Neural-network predictions for materials that may not exist (not calculations):

Y2CuS4 in No. 11 was studied in ML-r2SCAN meta-GGA, where its estimated energy gap equals 0.00 eV.